ML-r2SCAN gives a (1 5 0)-oriented TiGe₂ surface in Cmcm an E_vac − EF of 4.41 eV.
ML-HSE06 + spin-orbit coupling predicts that ZnSe/AlₓGa₁₋ₓAs (x = 0.4375), coherently strained to (110)-oriented InP (remark: this method failed a lab check) has an Ec(Al₀.₄₃₇₅Ga₀.₅₆₂₅As) - Ec(ZnSe) of 0.16 eV.
ML-r2SCAN+rVV10 with HSE06 band edges gives Imm2 Cu2GeTe3(101) on R3m InSe(0001) (remark: this method failed a lab check) a Schottky barrier height for electrons of -0.08 eV.
ML-r2SCAN predicts that a dilute In solute in Pd in Fm-3m has an E_sol relative to the pure solute element of -2.00 eV.
ML-HSE06 predicts that a (101̄0)-oriented Sb₂Si₃O₉ surface in P6₃/m (from the bulk band edges) has an ionisation energy of 7.37 eV.
ML-r2SCAN gives La2Cu7Al3 in P2/m an electron-phonon resistivity at 300 K of 23.5 μΩ·cm.
ML-r2SCAN predicts that In₄Sn₃O₁₂ in P1̄ has an average LTC at 300 K excluding isotope scattering, from r2SCAN Boltzmann transport calculations of 3.8 W/(m K).
ML-r2SCAN gives AgSrAuGeSe₄ in I4̄ an electronic dielectric permittivity εel (r2SCAN meta-GGA) of 8.2.